Machine-learning estimates, not calculations

| Formula | Space group | Case | Theory | Remark | Result |
|---|---|---|---|---|---|
| cubic carbon (C) | Fd3̄m | Clᵢ-Beᵢ associate | ML-HSE06 | - | binding energy (Fermi energy at the conduction band edge, > 0 is attractive) 1.73 eV |
| zinc monoselenide (ZnSe) | - | V_Se-Sr_Zn associate | ML-predicted HSE06 | shallow levels aren't counted | transition level (-2/0) above Ev 2.38 eV |
| 4H-carborundum | P6₃mc | Cl_C-Al_C associate | estimated HSE06 | - | binding energy ((Al_C-Cl_C)⁺² formed from Al_C⁻¹ + Cl_C⁺³, > 0 is attractive) 1.55 eV |
| wurtzite AlN | P63mc | K on Al's site next to Zr on Al's site | ML-estimated HSE06 | shallow levels aren't counted | donor level (0/+1) above Ev 1.26 eV |
| corundum aluminum(III) oxide | - | interstitial He (Heᵢ) diffusion, charge state +2 | ML-estimated r2SCAN | - | migration barrier 2.75 eV |
| monoclinic indium gallium zinc oxide (InGaZnO₄) | P2/m | Ga_Zn-B_Ga associate, ordered alloy phase | estimated HSE06 | - | binding energy (neutral pair from neutral constituents, > 0 is attractive) 0.14 eV |
| α-quartz silicon(IV) oxide | - | Cuᵢ-V_Si associate | ML-HSE06 | shallow levels aren't counted | acceptor level (-1/0) above Ev 3.44 eV |
| bixbyite In2O3 | Ia-3 | Li on In's site next to Mo on In's site | surrogate HSE06 | shallow levels aren't counted | double donor level (+1/+2) above Ev 0.29 eV |
| rutile titanium(IV) oxide | P4₂/mnm | F_O-Cl_O associate | ML-estimated HSE06 | shallow levels aren't counted | double donor level (+1/+2) below Ec 0.23 eV |
| Sc2O3 | Ia-3 | S migration by the vacancy mechanism, bixbyite, on O's site, paired with a vacancy of O, charge +2 | ML-estimated r2SCAN | - | migration barrier 1.98 eV |
| h-BN | P63/mmc | interstitial Fe next to interstitial H | surrogate HSE06 | shallow levels aren't counted | donor level (0/+1) above Ev 2.44 eV |
| hexagonal germanium(IV) oxide | - | Mg_Ge-As_Ge associate | ML-predicted HSE06 | shallow levels aren't counted | acceptor level (-1/0) above Ev 2.29 eV |
| gallium(III) antimonide (GaSb) | - | interstitial vanadium next to interstitial Li | surrogate HSE06 | shallow levels aren't counted | double donor level (+1/+2) above Ev 0.39 eV |
| MgO | Fm-3m | N on O's site next to Sr on Mg's site | estimated HSE06 | - | binding energy ((N_O-Sr_Mg)⁻¹ formed from N_O⁻¹ + Sr_Mg⁰, > 0 is attractive) -0.07 eV |
| beta-Ga2O3 | C2/m | Ag on Ga's site next to Zr on Ga's site | ML-predicted HSE06 | - | binding energy (neutral pair from neutral constituents, > 0 is attractive) 3.25 eV |
| sphalerite (zinc monosulfide) | - | Znᵢ-Ti_Zn associate | ML-predicted HSE06 | - | binding energy (Fermi energy at mid-gap, > 0 is attractive) 0.42 eV |